Estimates for ideal, clean interfaces

Rh(111) on Sr-ended SrZrO3(101) (orthorhombic perovskite structure) by estimated r2SCAN+rVV10 (remark: this method failed a lab check: a work of adhesion's change between two substrates) -> interfacial work of separation 1.16 J/m^2
P63mc PbI2(0001) on F-43m AlAs(100) by estimated r2SCAN+rVV10 -> interfacial work of separation 0.29 J/m^2
kagome CoSn(20-21) on a tetragonal RbAlF$_4$(100) substrate by estimated r2SCAN+rVV10 (remark: this method failed a lab check: work of separation) -> interfacial work of separation 0.3 J/m^2
RuAl(110) on a LiNbO$_3$(11−20) substrate by estimated r2SCAN+rVV10 (remark: this method failed a lab check: a work of adhesion's change between two substrates) -> interfacial work of separation 1.54 J/m^2
L12 HfIr$_3$(111) on a cubic LaMg(111) substrate by estimated r2SCAN+rVV10 -> interfacial work of separation 3.77 J/m^2
bcc Mo(110) on a hexagonal Pd$_2$Si(10-10) substrate by estimated r2SCAN+rVV10 -> interfacial work of separation 4.23 J/m^2
tetragonal Cu$_2$HgSiTe$_4$(001) on a rhombohedral NaYS$_2$(10-14) substrate by estimated r2SCAN+rVV10 -> interfacial work of separation 0.45 J/m^2
Ru(0001) on GeO2(100) (rutile structure) by estimated r2SCAN+rVV10 (remark: this method failed a lab check: a work of adhesion's change between two substrates) -> interfacial work of separation 1.53 J/m^2
cubic LaMg(111) on an orthorhombic SrCaGe(001) substrate by estimated r2SCAN+rVV10 (remark: this method failed a lab check: work of separation) -> interfacial work of separation 1.16 J/m^2
CsCl-type LiTl(111) on an orthorhombic ScGe(111) substrate by estimated r2SCAN+rVV10 -> interfacial work of separation 1.29 J/m^2
hexagonal Ru(10-10) on an orthorhombic K$_2$PtS$_2$(011) substrate by estimated r2SCAN+rVV10 (remark: this method failed a lab check: work of separation) -> interfacial work of separation 1.2 J/m^2
hexagonal LaBr$_3$(11-20) on a cubic Li$_3$Sb(100) substrate by estimated r2SCAN+rVV10 -> interfacial work of separation 0.51 J/m^2
hexagonal NbSi$_2$(10-10) on an orthorhombic InOF(011) substrate by estimated r2SCAN+rVV10 (remark: this method failed a lab check: work of separation) -> interfacial work of separation 2.01 J/m^2
trigonal Ni$_2$In$_3$(10-10) on a bcc Ra(110) substrate by estimated r2SCAN+rVV10 -> interfacial work of separation 1.73 J/m^2
rhombohedral Bi(0001) on a L21 Co$_2$MnAl(111) substrate by estimated r2SCAN+rVV10 -> interfacial work of separation 1.76 J/m^2
orthorhombic K$_2$PtS$_2$(011) on an orthorhombic LaOS(110) substrate by estimated r2SCAN+rVV10 -> interfacial work of separation 0.92 J/m^2
Fm-3m SnTe(100) on P41212 SiO2(001) by estimated r2SCAN+rVV10 -> interfacial work of separation 1.02 J/m^2
rhombohedral LaSb$_5$O$_{12}$(10-14) on a cubic CsBr(110) substrate by estimated r2SCAN+rVV10 -> interfacial work of separation 0.46 J/m^2
trigonal ZrTe$_2$(0001) on a cubic LaPb$_3$(110) substrate by estimated r2SCAN+rVV10 -> interfacial work of separation 0.84 J/m^2
cubic Fe(110) on an orthorhombic Ag$_3$Sn(001) substrate by estimated r2SCAN+rVV10 -> interfacial work of separation 2.67 J/m^2
Co(0001) on a LiAlO$_2$(100) substrate by estimated r2SCAN+rVV10 (remark: this method failed a lab check: a work of adhesion's change between two substrates) -> interfacial work of separation 0.7 J/m^2
Pnnm Pd2B(110) on P-4m2 Ga2AsP(100) [zincblende (110)] by estimated r2SCAN+rVV10 (remark: this method failed a lab check: work of separation) -> interfacial work of separation 1.52 J/m^2
trigonal CaZn$_2$As$_2$(0001) on a rhombohedral Sr$_2$NI(0001) substrate by estimated r2SCAN+rVV10 -> interfacial work of separation 0.25 J/m^2
CsCl-type NdHg(100) on a cubic ZrN(100) substrate by estimated r2SCAN+rVV10 -> interfacial work of separation 1.92 J/m^2
ZrSi2-type HfGe$_2$(010) on a fcc Al(110) substrate by estimated r2SCAN+rVV10 -> interfacial work of separation 2.08 J/m^2
TiSi$_2$(111) (Fddd) on a trigonal MgAl$_2$C$_2$(0001) substrate by estimated r2SCAN+rVV10 (remark: this method failed a lab check: work of separation) -> interfacial work of separation 1.42 J/m^2
Sr(111) on a CeO$_2$(111) substrate by estimated r2SCAN+rVV10 (remark: this method failed a lab check: a work of adhesion's change between two substrates) -> interfacial work of separation 1.94 J/m^2
Pnma TiB(101) on Im-3m Ta(100) by estimated r2SCAN+rVV10 -> interfacial work of separation 4.78 J/m^2
hexagonal GaN(11-20) on a rhombohedral Fe$_2$O$_3$(01-12) substrate by estimated r2SCAN+rVV10 -> interfacial work of separation 2.84 J/m^2
C2/c Cu6Sn5(001) on Cmcm ScGe2(010) by estimated r2SCAN+rVV10 -> interfacial work of separation 2.04 J/m^2
Fd-3m NdMg2(110) on Fm-3m Cs2TeCl6(110) by estimated r2SCAN+rVV10 (remark: this method failed a lab check: work of separation) -> interfacial work of separation 2 J/m^2
Pm-3m NiAl(110) on P63mc MoN(11-20) by estimated r2SCAN+rVV10 -> interfacial work of separation 2.91 J/m^2